monoclinic WY₂O₆
functional: ML-r²SCAN
electronic dielectric constant: 4.50

Sr5Ga6O14 (P21/c), Mg on Sr's site
functional: ML-r²SCAN with HSE06 band edges
remark: further charges may be stable
(0/+) defect level above the top of the valence band: 1.05 eV

Ga₄CsRb₃O₈ (P2₁2₁2₁, orthorhombic)
functional: ML-r²SCAN+rVV10
Tr(κL)/3 of the isotopically pure material at 300 K (BTE, r2SCAN functional): 1.00 W/(m·K)

YIr5Pd (Cmcm)
functional: ML-r²SCAN
plasma frequency: 4.11 eV

Au₃Ni/a-Al₂O₃ stack
functional: ML-r²SCAN
remark: a learned potential made the glass
unrelaxed W_sep: 0.70 J/m²

Cu₃In₃Ba₄Si₂Te₁₄ (I-42d, tetragonal), calculated at 300 K
functional: ML-r²SCAN+rVV10
lattice thermal conductivity κ_pure of isotopically pure material: 0.58 W/(m·K)

Tb₃ONS₂ (C2/m, monoclinic)
functional: ML-r²SCAN
electronic dielectric constant: 5.55

Be₂SrSe₃ (Fdd2, orthorhombic)
functional: ML-HSE
estimated Eg: 3.43 eV